Estimated by a model fitted to DFT

formula, functional, remark, result
P4/nmm Ta2Se(001) on R3m InSe(0001), ML-estimated r2SCAN+rVV10, this method failed a lab check: work of separation, work per unit area to separate the interface into two free surfaces 0.36 J m-2
Pd(001)–α-MoB-structured MoB(110) interface, ML-estimated r2SCAN+rVV10, "this method has passed no lab check, and failed one on pairs that react", reversible work per unit area to separate the interface into two free surfaces 4.16 J m-2
β-Mo₂N(100) deposited on bcc Mo(110), ML-estimated r2SCAN+rVV10, -, work per unit area to separate the interface into two free surfaces 4.36 J m-2
perovskite SrBiO₃(101̄) deposited on orthorhombic LaYO₃(100), ML-estimated r2SCAN+rVV10, -, work per unit area to separate the interface into two free surfaces 2.03 J m-2
hexagonal V₂AlC(0001) deposited on tetragonal NbPd₃(112), ML-estimated r2SCAN+rVV10, -, work per unit area to separate the interface into two free surfaces 5.29 J m-2
orthorhombic TlI(111) deposited on hexagonal InGaO₃(101̄2), ML-estimated r2SCAN+rVV10, -, work per unit area to separate the interface into two free surfaces 0.56 J m-2
rhombohedral InSe(0001) deposited on hexagonal BaAgP(0001), ML-estimated r2SCAN+rVV10, -, work per unit area to separate the interface into two free surfaces 0.52 J m-2
I4/mmm Gd2BiO2(001) on Fm-3m ScAs(100), ML-estimated r2SCAN+rVV10, -, work per unit area to separate the interface into two free surfaces 1.66 J m-2